To the reader: each result here is what a machine-learned model estimates the named functional would give, not a calculation or measurement. Some random noise has been added.

Within the surrogate r2SCAN meta-GGA approximation, the work of separation (relaxed separated slabs minus the joined interface, per unit area, with the impurity on its preferred side) for a layer of TiAl(101) on a substrate of fluorite-type CaF₂(111) with 5.9e14 oxygen atoms per square centimetre sandwiched between them (remark: not checked against measurements) takes the value 0.39 J/m2.
The surrogate HSE06 hybrid DFT value of the association energy for neutral pair from neutral constituents (positive if bound) for the N_Ge–Te_Ge complex in diamond-cubic Ge is 2.1 eV.
Within the surrogate r2SCAN meta-GGA approximation, the work of separation (relaxed separated slabs minus the joined interface, per unit area, with the impurity on its preferred side) for Au(001) deposited over 0.75 ML of boron on Si-terminated FeSi-type CoSi(111) (remark: not checked against measurements) takes the value 1.92 J/m2.
The binding energy Eb (> 0 is attractive) for neutral pair from neutral constituents that surrogate HSE06 hybrid DFT assigns to the (Pd_i–F_i) defect complex in zinc-blende Si0.5Ge0.5 (an ordered alloy) is 0.6 eV.
Note on the Mo(110)/rock salt-type NbC(001) boundary decorated with an amount of fluorine equivalent to 0.14 ML (remark: not checked against measurements): work of adhesion (energy per area to part the interface into relaxed surfaces, leaving the impurity where the energy is lower) with surrogate r2SCAN meta-GGA is 2.1 J/m2.
Question: For copper at an interstitial site at the plane of contact between La₃Se₄ and Ge(001) (remark: an idealized interface), what is the interfacial dopant segregation energy in surrogate r2SCAN meta-GGA? Answer: -1.35 eV.
Method: surrogate HSE06 hybrid DFT; property: association energy for neutral defects (positive if bound); structure: As on O's site next to Ni on La's site in rhombohedral LaAlO3 (R-3c); value: about 3.3 eV.
